Machine-learning estimates (not first-principles results).

[ML-r2SCAN meta-GGA] PtSb/InAlP₂ (001): interface energy = 0.6 J/m²